Estimated by a model fitted to DFT

estimated r²SCAN+rVV10 run on α-Al(110)/tetragonal TiH2(101) finished: work of separation = 1.58 J/m2